Machine-learning estimates, not calculations

crystal  method  remark  result
Na(100) covered by Pt2Si(100)  surrogate r²SCAN+rVV10  -  separation work 1.87 J m-2
NaAlF4(010) covered by SnO(001)  surrogate r²SCAN+rVV10  -  separation work 0.19 J m-2
CaWO4(101) covered by Nb2GaC(0001)  surrogate r²SCAN+rVV10  this method failed a lab check: work of separation  separation work 1.62 J m-2
FeSn(20-21) covered by NiSb(10-10)  surrogate r²SCAN+rVV10  -  separation work 1.59 J m-2
P-6m2 ZrTe(10-10) on R-3m CuRhO2(01-12)  surrogate r²SCAN+rVV10  this method failed a lab check: work of separation  separation work 0.82 J m-2
Cu3Au(111) on a MoC(10−10) (tungsten carbide type) substrate  surrogate r²SCAN+rVV10  this method has passed no lab check, and failed one on pairs that react  ideal work of separation (W_sep) 3.3 J m-2
ZnAs(001) covered by TaO2(110)  surrogate r²SCAN+rVV10  this method failed a lab check: work of separation  separation work 0.78 J m-2
LiZn(100) covered by WC(10-10)  surrogate r²SCAN+rVV10  -  separation work 2.63 J m-2
Pb2OClF(111) covered by Mo(110)  surrogate r²SCAN+rVV10  this method failed a lab check: work of separation  separation work 1.56 J m-2
NaScO2(0001) covered by Nb5B6(010)  surrogate r²SCAN+rVV10  this method failed a lab check: work of separation  separation work 0.48 J m-2
LaPt2(110) covered by Re(0001)  surrogate r²SCAN+rVV10  -  separation work 3.41 J m-2
Pm-3m TmTl(110) on Pm-3m ThTe(110)  surrogate r²SCAN+rVV10  -  separation work 1.91 J m-2